Calculated results with some random noise added

| crystal | symmetry | case | method | remark | result |
|---|---|---|---|---|---|
| monoclinic ZrO2 | P21/c | Ga-on-Zr substitution and Nb at a site normally held by Zr on neighbouring sites | approximate HSE06 | - | ε(-1/-2) referenced to the valence band edge 4.94 eV |
| α-quartz SiO2 | P3221 | Ge on Si's site next to interstitial Cu | approximate HSE06 | the host may rearrange around Ge_Si–Cu_i(-1); the host may rearrange around Cu_i(-1) | binding energy of the pair in charge state -1 1.8 eV |
| Hf0.5Zr0.5O2 in hafnia's polar orthorhombic form, with Hf and Zr in alternate (001) planes | - | aluminum at a hafnium site next to substitutional aluminum on the hafnium sublattice | approximate HSE06 | the host may rearrange around Al_Hf–Al_Hf(0); the host may rearrange around Al_Hf(+1) | binding energy (positive if they attract) (Fermi level at the host's own trapped hole's level) 1.16 eV |
| HfO2 | Pca21 | La_Hf-Ta_Hf complex | approximate HSE06 | some electrons of La_Hf–Ta_Hf(-4) may be the host's own; La_Hf–Ta_Hf(-4) may not be converged; some electrons of La_Hf–Ta_Hf(-5) may be the host's own; La_Hf–Ta_Hf(-5) may not be converged | -4/-5 charge-state transition energy above the VBM 5.79 eV |
| corundum (Al2O3) | - | Si_Al-Zr_Al complex | approximate HSE06 | some electrons of Si_Al–Zr_Al(-3) may be the host's own; some electrons of Si_Al(-2) may be the host's own | binding energy associated with Si_Al(-2) + Zr_Al(-1) → Si_Al–Zr_Al(-3) 1.52 eV |
| wurtzite GaN | P63mc | 1NN complex of one Al atom in place of a host Ga atom with substitutional In on the Ga site | approximate HSE06 | - | binding energy (positive if they attract) (Fermi level at mid-gap) 0.28 eV |
| c-In2O3 | - | N on O's site next to Si on In's site | approximate HSE06 | the host may rearrange around N_O–Si_In(+2) | transition level above valence band (+2/0) 2.03 eV |
| diamond cubic Si | Fd-3m | Si vacancy | approximate HSE06 | - | distance of the +1/0 level below the conduction band 1.41 eV |
| 4H-SiC | P63mc | nearest-neighbor pair of a P atom occupying a C site and Cl on the C site | approximate HSE06 | at or just beyond a band edge in HSE06 | transition level above valence band (-1/-2) 3.12 eV |
| C-type Sc2O3 | - | vacant O site in the first coordination shell of Mg occupying one Sc site | approximate HSE06 | - | charge-conserving binding energy for Mg_Sc(-1) + v_O(+1) → Mg_Sc–v_O(0) 0.78 eV |
| β-Ga2O3 | - | Al-on-Ga substitution and the Al_Ga substitutional defect on neighbouring sites | approximate HSE06 | - | binding energy in the neutral charge state 0.18 eV |